Estimates, from a fitted model

Columns: ML-estimated band-gap energy [eV]; ML-estimated shear modulus G [GPa]
Y4BrO4F3: 6.32 53
Na0.53ZnCu1.47SnS4: 1.68 24.3
Dy2FeRuO7: 1.17 79
KCeS1.8O0.2: 2.40 22.6
Nd3W(ClS2)3: 2.07 27.7
monoclinic Cu2Sn0.51Si0.49S3 (Cc): 1.45 29.9
Sm3GaS6: 2.65 32.3
AsFeO7Ru2: 1.28 58
K2ZrTeO6: 3.66 99
dicobalt trioxide: 1.51 113
CdAl1.6In0.4S4: 3.47 21.7
SbSe2: 1.16 14.4
CuGa0.7Cr0.3O2: 2.73 61
PbSSe: 0.81 21.9
Bi1.2In0.8O3: 2.85 44.1
Ru0.9Co0.1O2: 0.53 94
Er0.99Sm0.01NbO4: 4.94 67
Hg2NF: 2.13 15.9
Zn6Te3B6Bi2O15: 2.45 25.9
tetragonal GaBiWO6 (P4_2nm): 3.19 62
Mg5Al4In2Cu2S16: 2.78 24.1
Li2Cu3(SeO3)4: 2.85 19.8
KErZnP2Se6: 2.06 14.1
Ag4HfSe4: 1.40 12.8